Properties predicted by machine learning for real and hypothetical materials (not first-principles results):

ML-r2SCAN meta-GGA run on orthorhombic AlAg4PdPt6 in Cmmm, No. 65, (010) facet finished: OH adsorption energy (r2SCAN) = 0.55 eV
ML-r2SCAN+rVV10 run on tetragonal Er2NiIrSb2 in P-4m2, No. 115 (remark: 4f levels left out) finished: estimated bandgap = 0.00 eV
ML-r2SCAN meta-GGA run on a-SiO2/(Te,Nb)Ox/a-HfO2 (Te:Nb = 75:25 in the interlayer) (remark: a learned potential made the glass; this method failed a lab check; the HfO2 is largely crystalline) finished: change in threshold voltage = -0.803 V
ML-r2SCAN+rVV10 run on melt-quenched amorphous Mg80H20 (mass density 2.129 g cm⁻³) (remark: a learned potential made the glass) finished: energy of formation from the elements = 0.04 eV atom⁻¹
ML-r2SCAN meta-GGA run on orthorhombic Hf6Al4SiC2 in Cmcm, No. 63 (remark: without LO-TO splitting) finished: highest-frequency Γ mode without LO–TO splitting = 632 cm⁻¹
ML-r2SCAN+rVV10 run on Zn(10-10)/monolayer GaS finished: ideal work of separation (unrelaxed) = 0.31 J m-2
an ML model of a dielectric-dependent hybrid + SOC run on LaxBi1−xInO3 (x = 0.5)/SrSnO3 heterostructure, coherently strained to (001)-oriented LaScO3 (remark: this method failed a lab check) finished: valence band offset of La0.5Bi0.5InO3 with respect to SrSnO3 = 1.33 eV
ML-r2SCAN meta-GGA run on triclinic Ba2Ra8Hf3Ge3O22 in P-1, No. 2, (-111) facet, from the bulk band edges finished: ionisation energy = 4.39 eV